Surrogate-model predictions

{"formula": "hexagonal BaAg5(11-21)/tetragonal Ta5Ge3(101) junction", "xc": "ML-predicted r²SCAN+rVV10", "work of separation [J/m^2]": 2.62}
{"formula": "half-Heusler NbFeSb(110)/tetragonal InGaAs2(112) [zincblende (110)] junction", "xc": "ML-predicted r²SCAN+rVV10", "work of separation [J/m^2]": 2.31}
{"formula": "Sb(0001) on PbO(001) (litharge structure)", "xc": "ML-predicted r²SCAN+rVV10", "remark": "this method failed a lab check: a work of adhesion's change between two substrates", "work of separation [J/m^2]": 0.29}
{"formula": "cubic BP(100)/rock-salt CdO(100) junction", "xc": "ML-predicted r²SCAN+rVV10", "work of separation [J/m^2]": 2.35}
{"formula": "hexagonal BN(0001)/orthorhombic CsS(011) junction", "xc": "ML-predicted r²SCAN+rVV10", "work of separation [J/m^2]": 0.25}
{"formula": "γ′-Cu3Al(100)/trigonal Ni2In3(10-10) junction", "xc": "ML-predicted r²SCAN+rVV10", "work of separation [J/m^2]": 2.79}
{"formula": "orthorhombic YGe3(021)/fcc Pt(110) junction", "xc": "ML-predicted r²SCAN+rVV10", "work of separation [J/m^2]": 4.3}
{"formula": "Au(001)/M′-fergusonite-structured YTaO4(010)", "xc": "ML-predicted r²SCAN+rVV10", "remark": "this method failed a lab check: a work of adhesion's change between two substrates", "work of separation [J/m^2]": 0.61}